Machine-learning estimates, not calculations

film of Ta5Ge3(110) [I4/mcm] on InTaO4(010) [P2/c] by ML-estimated r2SCAN+rVV10 (remark: this method failed a lab check: work of separation) → work per unit area to separate the interface into two free surfaces 2.65 J/m^2
film of HfN(100) [Fm-3m] on Bi4Te3(01-15) [R-3m] by ML-estimated r2SCAN+rVV10 (remark: this method failed a lab check: work of separation) → work per unit area to separate the interface into two free surfaces 1.4 J/m^2
film of LaNi2(100) [Fd-3m] on Ru4Si3(001) [Pnma] by ML-estimated r2SCAN+rVV10 → work per unit area to separate the interface into two free surfaces 3.46 J/m^2
film of BeTe(111)A [F-43m] on InVO4(010) [Cmcm] by ML-estimated r2SCAN+rVV10 → work per unit area to separate the interface into two free surfaces 1.55 J/m^2
P63/mmc Ti(10-11) on Fd-3m Si(111) by ML-estimated r2SCAN+rVV10 (remark: this method failed a lab check: work of separation) → work per unit area to separate the interface into two free surfaces 3.81 J/m^2
La(001)/rhenium diboride-structured ReB2(10−10) interface by ML-estimated r2SCAN+rVV10 (remark: this method has passed no lab check, and failed one on pairs that react) → reversible work per unit area to separate the interface into two free surfaces 3.31 J/m^2
Cu3Au(111) on YOF(0001) (rhombohedral oxyfluoride structure) by ML-estimated r2SCAN+rVV10 (remark: this method failed a lab check: a work of adhesion's change between two substrates) → reversible work per unit area to separate the interface into two free surfaces 0.42 J/m^2
film of SrSn(010) [Cmcm] on AlAs(110) [F-43m] by ML-estimated r2SCAN+rVV10 (remark: this method failed a lab check: work of separation) → work per unit area to separate the interface into two free surfaces 0.68 J/m^2
film of Ti5Al2C3(0001) [R-3m] on BiVO4(010) [Pbcn] by ML-estimated r2SCAN+rVV10 (remark: this method failed a lab check: work of separation) → work per unit area to separate the interface into two free surfaces 3.64 J/m^2
film of Al(111) [Fm-3m] on NdS(100) [Fm-3m] by ML-estimated r2SCAN+rVV10 → work per unit area to separate the interface into two free surfaces 1.23 J/m^2
R-3c InF3(01-12) on Fm-3m SrCl2(111) by ML-estimated r2SCAN+rVV10 → work per unit area to separate the interface into two free surfaces 0.8 J/m^2
film of BaSnO3(100) [Pm-3m] on KAuO2(010) [Pmmm] by ML-estimated r2SCAN+rVV10 → work per unit area to separate the interface into two free surfaces 0.66 J/m^2